Estimated by a model fitted to DFT

[surrogate HSE06 hybrid DFT] alpha-quartz SiO2 (P3221), Re at the Si position adjacent to H in an interstitial position (remark: shallow levels aren't counted): trap depth Ec − Et (3+/2+) = 6.77 eV
[surrogate HSE06 hybrid DFT] HfZrO4 (Pc), La on Zr's site next to a vacancy of Hf, an ordered alloy (remark: shallow levels aren't counted): trap depth Ec − Et (0/-) = 4.5 eV